# Predictions of a model fitted to DFT for real and hypothetical materials (not first-principles results)

[ML-r²SCAN] ScKCs2F6 (C2): hole mass = 22.9 m_e
[ML-r2SCAN+rVV10] C9H13KO6S (P21): hole mass = 11.7 m_e
[ML-r2SCAN+rVV10] TeBr (C2/m): hole mass = 0.86 m_e
[ML-r2SCAN+rVV10] CuLi4I5 (R3m): hole mass = 2.02 m_e